GaInO3 (#194), (10-11) surface, from the bulk band edges by ML-HSE06 => ionization potential (IP) 6.9 eV
amorphous Hf17.8Si8Y5.2La3.8O65.2 by ML-r2SCAN+rVV10 (remark: a learned potential made the glass) => dens. 6.9 g/cc
1T'-MoTe2 (001) on Ag3PO4 (110) by ML-r2SCAN+rVV10 (remark: this method failed a lab check) => ideal work of separation (W_sep) 0.6 J m⁻²
MoSr4BaN4 (#125), V(N) migration, path: the easiest by ML-r2SCAN on a learned potential's paths => migration energy 1.7 eV
β-Al0.75In0.5Ga0.75O3/β-(AlxIn1−x)2O3 (x = 0.75) interface on β-Al0.25Ga1.75O3(010) by an ML model of a dielectric-dependent hybrid with spin–orbit coupling (remark: this method failed a lab check) => conduction band offset ΔEc (positive if lower in β-Al0.75In0.5Ga0.75O3) 0.9 eV
TaKS4 (#15) by ML-r²SCAN => static relative permittivity 10
rocksaline MoMgN2, Li(Mg) defect by ML-HSE06 (remark: further charges may be stable) => (0/-1) thermodynamic transition level above the valence band edge 0.0 eV
Pt7Al3 (#12), (001) surface by an ML model of the study of adsorption in HSE06 (starting from r2SCAN's structures) => ΔE_H* (HSE06) -0.6 eV
GaPd2Y6 (#71), (001) surface by ML-r²SCAN => γ_surf 1.1 J m⁻²
PbS (111) on top of MnTiO3 (0001) by ML-r2SCAN+rVV10 with HSE06 band edges => valence band offset ΔEv (positive if lower in MnTiO3) 1.7 eV
InxGa1−xAs (x = 0.75)/In0.5625Al0.1875Ga0.25As interface on InP(001) by ML-HSE06 with spin–orbit coupling (remark: this method failed a lab check) => conduction band offset ΔEc (positive if lower in In0.75Ga0.25As) 0.3 eV
In2Co2SeS3 (#5), Mg(Co) defect by ML-r2SCAN with HSE06 band edges (remark: further charges may be stable) => (+1/0) thermodynamic transition level above the valence band edge 0.4 eV
Ru2Cu14Co3Zn10Gd2 (#166) by ML-r²SCAN => compression modulus 133 GPa
Ca4Bi2O (001) contacted by LaMg (100) by ML-r2SCAN+rVV10 with HSE06 band edges (remark: this method failed a lab check) => electron Schottky barrier 0.1 eV
Zn5Pd6Mg (#65), (111) surface by ML-r²SCAN => *OH adsorption energy ΔE from r2SCAN -0.6 eV
InxGa1−xAs (x = 0.1875)/InxGa1−xP (x = 0.5625) interface on Si0.6875Ge0.3125(001) by ML-HSE06 with spin–orbit coupling (remark: this method failed a lab check) => conduction band offset ΔEc (positive if lower in In0.1875Ga0.8125As) 0.2 eV
RhPt4Pd2Bi6Ag2 (#164) by ML-r²SCAN => compression modulus 112 GPa
InxGa1−xAs (x = 0.4375)/AlSb interface on InP(110) by ML-HSE06 with spin–orbit coupling (remark: this method failed a lab check) => valence band offset ΔEv (positive if lower in AlSb) -0.5 eV
SrCl2 (strontium chloride) (#61), (100) surface by ML-r²SCAN => γ_surf 0.3 J m⁻²
Ti7MnZnRuRh6 (Immm), (101) surface by ML-r²SCAN => *H2O adsorption energy ΔE from r2SCAN -0.9 eV
a-SiO2/a-HfO2 heterostructure with a ternary oxide interlayer of 75 cation% Ca and 25 cation% Na by ML-r²SCAN (remark: a learned potential made the glass; this method failed a lab check; the HfO2 is largely crystalline) => shift in threshold voltage -1.10 V
Au3AgSc (#8), (11-1) surface by ML-r²SCAN => electron work function 4.5 eV
Ge3N4 (germanium nitride) (#176), H(i) defect, at the defect's most favorable μ limit by ML-r2SCAN with HSE06 band edges (remark: further charges may be stable) => formation energy for EF in the middle of the band gap 0.8 eV
LaGaO3/KTa0.25Nb0.75O3 on PbGeO3(001) by an ML model of a dielectric-dependent hybrid with spin–orbit coupling (remark: this method failed a lab check) => valence band offset ΔEv (positive if lower in KTa0.25Nb0.75O3) 0.0 eV
IrCoTiSi (#216), (211) surface, from the bulk band edges by ML-r²SCAN => ionization potential (IP) 4.1 eV
Nb2O5 (niobium pentoxide) (#135) by ML-r2SCAN+U => electronic contribution to the dielectric constant 4.9
gallium-silicon glass (82 at.% Ga and 18 at.% Si) by ML-r2SCAN+D3 (remark: a learned potential made the glass) => formation energy -0.6 eV/atom
Sb (0001) on TiSi-terminated Ti5Si3 (0001) by ML-r2SCAN+rVV10 (remark: this method failed a lab check) => separation work 1.4 J m⁻²
SiB3 (010) contacted by Mg (0001) by ML-r2SCAN+rVV10 with HSE06 band edges (remark: this method failed a lab check) => electron Schottky barrier 0.7 eV
Sc5Ge3 (P63/mcm), Ge and Sc on each other's sites, charge: 0 by ML-r²SCAN => close anti-site pair energy 5.4 eV
HfCO4 (#1), (10-1) surface by an ML model of the study of adsorption in HSE06+D4 (starting from r2SCAN's structures) => H* adsorption energy ΔE_ads (hybrid DFT, HSE06+D4) 1.3 eV
amorphous Nb69Pt23Lu8 oxynitride with 57% N by ML-r2SCAN with HSE06's shift (remark: a learned potential made the glass; this method failed a lab check) => estimated band gap energy by the Tauc method 2.8 eV